Surrogate-model predictions

Pnnm InS(010) on I-42d AgInSe2(110)
functional: ML-predicted r2SCAN+rVV10
W_sep: 0.62 J/m2

Au(111) in contact with S-terminated Ti₂SC(0001)
functional: ML-predicted r2SCAN+rVV10
remark: this method has passed no lab check, and failed one on pairs that react
W_sep: 0.97 J/m2

F-43m SiC(110) on Pnma YScO3(100)
functional: ML-predicted r2SCAN+rVV10
W_sep: 2.66 J/m2

Pnma NiSi(001) on P21/c MoO2(100)
functional: ML-predicted r2SCAN+rVV10
W_sep: 1.92 J/m2